Neither calculated nor measured, every value below is a machine-learned model's estimate of what the named method would find. Some random noise has been added.

The short answer is that the ML-predicted r2SCAN segregation energy (negative when the best interface site is more stable than a site inside the semiconductor) for Zn on the Si sublattice in the interfacial region of TaPt2/Si (001) (remark: an idealized interface) is -2.00 eV.
For the interfacial segregation energy of a substitutional In atom at the plane of contact between Ti and Ge (110) (remark: an idealized interface), ML-predicted r2SCAN yields about -1.0 eV.
For the binding energy (positive if they attract) (between neutral defects) of the (Li(Al) + Pd(i)) complex in AlN, ML-predicted HSE06 yields 6.1 eV.
The ML-predicted HSE06 prediction for the interstitial trapping energy (energy before capture minus energy after, neutral charge states throughout) of a dopant-vacancy complex of composition BeV in diamond-cubic Ge after capturing interstitial Mn is about 3.2 eV.
The ML-predicted r2SCAN value of the relaxed separation work for Pd (001) bonded to corundum-structured Al2O3 (11-20) with F at an areal density of 14.1 nm^-2 in between (remark: not checked against measurements) is about 1.84 J/m².
ML-predicted HSE06 binding energy (positive if they attract) (between neutral defects) for the (Cd(W) + O(Se)) complex in 2H-tungsten(IV) selenide (P63/mmc, hexagonal): 0.7 eV.
In the case of the Al interstitial at the interface between CoSi2 (fluorite type) and SiGe (110) (remark: an idealized interface), the segregation energy (best interface site versus semiconductor bulk, negative values favour pile-up) from ML-predicted r2SCAN is -2.17 eV.
The binding energy of the complex (neutral pair from neutral constituents, isolated defects minus complex) for the Cl_i-N_i associate in diamond-cubic Ge, according to ML-predicted HSE06, is about 1.11 eV.
Entry for the N_Ge substitutional defect at an interface site in the Mo3Si/Ge (110) stack (remark: an idealized interface): ML-predicted r2SCAN interface segregation energy = -2.7 eV.
ML-predicted r2SCAN+rVV10 | NbO (110) coated with Sn (100), with 4.7 H atoms per square nanometre at the boundary (remark: this method has passed no lab check, and failed one on pairs that react) | relaxed interfacial work of separation | 1.6 J/m²
Based on ML-predicted HSE06, the complex binding energy (neutral defects, energy released on pairing) for a pair made of an interstitial tantalum atom and an interstitial zinc atom in diamond cubic elemental silicon is estimated at 0.9 eV.
In ML-predicted HSE06, the E_bind (positive if bound) for neutral defects associated with the F_i-Re_Ge complex in Ge is 1.2 eV.
In the case of Al occupying one Si site at the interface of VIr on Si (001) (remark: an idealized interface), the interface segregation energy (referenced to the dopant inside the semiconductor, negative if the best interface site attracts it) from ML-predicted r2SCAN is -1.5 eV.
